Task: estimate the ML-r2SCAN result for O and Ge on each other's sites in SiGeO4 in P21 (charge: 0).
Answer: antisite pair formation energy (nearby sites) 10.4 eV

Task: estimate the ML-HSE06 + spin-orbit coupling result for the interface of InSb0.6875As0.3125 with Al0.0625Ga0.9375As0.4375Sb0.5625, strained to ZnTe (001) (remark: this method failed a lab check).
Answer: E_c(Al0.0625Ga0.9375As0.4375Sb0.5625) - E_c(InAs0.3125Sb0.6875) 0.2 eV

Q: What does ML-r2SCAN with hybrid band edges give for amorphous Nb2Si2O9 on monolayer WSe2 (remark: a learned potential made the glass; this method failed a lab check)?
A: The electron tunneling barrier is 0.0 eV.

Q: What does ML-r2SCAN give for Cu2S4SiZn in I-42m, no. 121?
A: The κ_L (avg., isotopically pure, 300 K, r2SCAN-BTE) is 8 W m-1 K-1.

Q: What does ML-r2SCAN give for a-PbSiLaON (27.2 at.% Pb, 9.4 at.% Si, 8 at.% La, 50.4 at.% O and 5 at.% N) (remark: a learned potential made the glass)?
A: The dielectric constant κ (static) is 18.

Q: What does ML-r2SCAN give for HfTa5B2 (hafnium tantalum boride) in C2/m, no. 12?
A: The formation energy per atom is -0.4 eV atom⁻¹.

Q: What does ML-r2SCAN+rVV10 give for a dilute Si dopant in C in P6_3/mmc, no. 194?
A: The dissolution energy from the elemental solute is 4.6 eV.

Task: estimate the ML-r2SCAN+rVV10 result for ML SnO on a Mo(110) electrode.
Answer: unrelaxed W_sep 1.7 J/m^2

Q: What does ML-r2SCAN+rVV10 give for As2B4S9(11-1) surface in C2/c, no. 15 (from the bulk band edges)?
A: The VBM depth below vacuum is 6.0 eV.

Task: estimate the ML-r2SCAN with HSE06 band edges result for the TiOs/Si(100) contact, with interfacial Ge (remark: this method failed a lab check).
Answer: electron barrier height 0.4 eV

Q: What does ML-r2SCAN+rVV10 give for tetragonal ZnSiAs2(100) on triclinic HfZrO4(001) [baddeleyite (001)] (remark: this method failed a lab check)?
A: The work of separation is 0.8 J/m^2.

Q: What does ML-r2SCAN give for LaPt5 on AlSb(001)?
A: The interfacial energy is -0.4 J/m^2.